Surrogate-model predictions

With surrogate r2SCAN+rVV10, we obtain for hexagonal Y$_{5}$Si$_{3}$(10$\bar{1}$0) on hexagonal tantalum disulfide (0001) a work of separation of 2.71 J/m².

With surrogate r2SCAN+rVV10, we obtain for Ru-terminated ruthenium monosilicide (111) with a scandium(0001) overlayer (remark: this method has passed no lab check, and failed one on pairs that react) a work of separation of 4.28 J/m².